Neural-network predictions for materials that may not exist.

ML-r²SCAN predicts that orthorhombic SrY₃ScZn₃O₁₀ (space group Fmm2, #42) (temp. 300 K) has an isotopically pure lattice thermal conductivity of 3.0 W/(m K). ML-r²SCAN predicts that hexagonal Mn₄CrSe₈ (space group P6₃/m, #176) has a formation energy of -0.7 eV per atom. ML-r²SCAN+rVV10 predicts that a (210)-oriented surface of triclinic K₂SrSnI₂F₄ (space group P1, #1) has a surface energy of 0.3 J/m². ML-HSE06+SOC gives AlSb/In0.5625Al0.4375As on InAs(001) (remark: this method failed a lab check) a hole barrier from the first layer into the second of 0.3 eV. ML-r²SCAN+rVV10 predicts that P3112 V6C5(10-12) on Fd-3m Si(110), fit 2 (remark: this method failed a lab check) has a work of separation of 2.7 J/m². ML-r²SCAN predicts that amorphous 88SiO₂–12SrO (mol%) (remark: a learned potential made the glass) has a formation energy of -3.0 eV/atom. ML-r²SCAN predicts that orthorhombic RhTaO₄ (space group Ama2, #40) has a predicted band gap of 0.9 eV. ML-r²SCAN on a learned potential's paths gives Zn interstitial migration in monoclinic BiZn₂O₂(AsO₄) (space group C2/c, #15) (ion charge: 2, path: the easiest) a migration barrier of 0.6 eV. ML-r²SCAN+rVV10 gives P4₂/mnm RuO₂ (101) grown on Pm3̄m Cu₃Au (100) (remark: this method failed a lab check) a work of separation of 2.2 J/m². ML-HSE gives monoclinic La₂InMgAs₄ (space group P2₁, #4) a predicted band gap of 0.0 eV. ML-r²SCAN predicts that Na and Zn on each other's sites in NaIr5Zn2Al2As (space group I4/mmm) (charge: 0) has an energy to exchange two nearby atoms of 1.8 eV. ML-r²SCAN gives cubic BaSnB₁₂ (space group Fm3̄m, #225) a static dielectric constant of 19. ML-r²SCAN+rVV10 with HSE06 band edges predicts that a film of R3̄m CuGaO₂ (011̄2) on I4/mcm Ba₃SiO₅ (001), lattice match 2 has a valence offset (film less substrate) of -0.2 eV. ML-r²SCAN predicts that orthorhombic Pb₂NpO₅ (space group Immm, #71) (temp. 300 K) has an isotopically pure lattice thermal conductivity of 2.6 W/(m K). ML-r²SCAN predicts that Nb4MnN2 (space group Cmcm) has a plasma frequency of 2.9 eV. ML-r²SCAN gives the (22-3) surface of NbV17Ge15B3 (space group C2) a work function of 4.4 eV.